At the ML-r2SCAN+rVV10 with HSE06 band edges level, an orthorhombic Cu2SnTe3(010) contact on cubic CrN(100) (remark: this method failed a lab check) shows an electron barrier height of 0.7 eV. At the ML-r2SCAN with hybrid band edges level, the a-La0.8B0.2O1.5/InGaAs2 interface (remark: a learned potential made the glass; this method failed a lab check) shows an electron injection barrier of 3.0 eV.